Surrogate-model predictions

## InGaP2(112) [zincblende (110)] with a Mo(100) overlayer
estimated r2SCAN+rVV10 results
remark: this method failed a lab check: work of separation
work of separation: 3.58 J/m²

## NiSi(001) with a Mo3Si(100) overlayer
estimated r2SCAN+rVV10 results
work of separation: 4.38 J/m²

## Al4C3(0001) with a Ca3SiO(110) overlayer
estimated r2SCAN+rVV10 results
work of separation: 0.98 J/m²

## CaAg(010) with an Y2BiO2(101) overlayer
estimated r2SCAN+rVV10 results
work of separation: 1.24 J/m²

## I41md NbAs(103) on Cmcm NiB(110)
estimated r2SCAN+rVV10 results
work of separation: 2.51 J/m²

## KSmS2(10-14) with a SnO(001) overlayer
estimated r2SCAN+rVV10 results
work of separation: 0.28 J/m²

## β-MoTe2(001) with a ScB2(10-11) overlayer
estimated r2SCAN+rVV10 results
work of separation: 0.85 J/m²

## AlB2-type YSi2(10-11) with a NbAs(101) overlayer
estimated r2SCAN+rVV10 results
work of separation: 2.02 J/m²

## TiB(001) with a CaAg(010) overlayer
estimated r2SCAN+rVV10 results
work of separation: 2.14 J/m²

## ScAlO3(100) with a HfTe3(001) overlayer
estimated r2SCAN+rVV10 results
remark: this method failed a lab check: work of separation
work of separation: 0.41 J/m²

## Cmcm ZrGe2(010) on Fm-3m Al(100)
estimated r2SCAN+rVV10 results
work of separation: 2.49 J/m²

## InTe(111) with a WB2(0001) overlayer
estimated r2SCAN+rVV10 results
work of separation: 2.3 J/m²

## ZrTe3(001) with a Nb3Au(100) overlayer
estimated r2SCAN+rVV10 results
work of separation: 2.22 J/m²

## Pt(111) on MoB(110) (α-MoB structure)
estimated r2SCAN+rVV10 results
remark: this method has passed no lab check, and failed one on pairs that react
work of separation: 4.34 J/m²

## P4/mmm NbIr(101) on Pnma Rb2ZnCl4(001)
estimated r2SCAN+rVV10 results
remark: this method failed a lab check: work of separation
work of separation: 0.67 J/m²

## Y4C5(010) with a Zr2InN(10-10) overlayer
estimated r2SCAN+rVV10 results
work of separation: 2.06 J/m²

## Ce(001) on Ga-terminated Ti2GaC(0001) (211 MAX structure)
estimated r2SCAN+rVV10 results
remark: this method has passed no lab check, and failed one on pairs that react
work of separation: 2.85 J/m²

## P-6m2 MoP(10-10) on P21/c TaON(11-1)
estimated r2SCAN+rVV10 results
remark: this method failed a lab check: work of separation
work of separation: 1.44 J/m²

## Sr3SiO(010) with a FeNi3(110) overlayer
estimated r2SCAN+rVV10 results
remark: this method failed a lab check: work of separation
work of separation: 1.56 J/m²

## F-43m BeTe(100) on F-43m HfPdSn(100)
estimated r2SCAN+rVV10 results
work of separation: 1.52 J/m²

## Gd2BiO2(001) with a Zr5Al3C(10-10) overlayer
estimated r2SCAN+rVV10 results
work of separation: 2.5 J/m²

## ZrW2(110) with a Ta4AlC3(0001) overlayer
estimated r2SCAN+rVV10 results
work of separation: 4.72 J/m²

## I-43d Cu15Si4(100) on Cmcm CaSO4(010)
estimated r2SCAN+rVV10 results
remark: this method failed a lab check: work of separation
work of separation: 0.44 J/m²

## HfSi2(001) with an In(110) overlayer
estimated r2SCAN+rVV10 results
work of separation: 1.45 J/m²

## V(110) with a TaSi2(0001) overlayer
estimated r2SCAN+rVV10 results
work of separation: 5.46 J/m²

## In4Se3(100) with a Ru(10-10) overlayer
estimated r2SCAN+rVV10 results
remark: this method failed a lab check: work of separation
work of separation: 2.67 J/m²

## CoSi2(110) with an InTe(110) overlayer
estimated r2SCAN+rVV10 results
work of separation: 1.42 J/m²

## Sr(001) on TiSi2(010) (C49 structure)
estimated r2SCAN+rVV10 results
remark: this method has passed no lab check, and failed one on pairs that react
work of separation: 1.67 J/m²

## hexagonal CuAlO2(10-10) with a Pt(110) overlayer
estimated r2SCAN+rVV10 results
remark: this method failed a lab check: work of separation
work of separation: 1.38 J/m²

## Pb(111) on TaN-terminated Ta2N(10−11) (ε-Fe2N structure)
estimated r2SCAN+rVV10 results
remark: this method has passed no lab check, and failed one on pairs that react
work of separation: 1.55 J/m²

## Rh(001) on Ta2B(101) (CuAl2 structure)
estimated r2SCAN+rVV10 results
remark: this method has passed no lab check, and failed one on pairs that react
work of separation: 5.7 J/m²

## YPt2(111) with a V(110) overlayer
estimated r2SCAN+rVV10 results
work of separation: 4.88 J/m²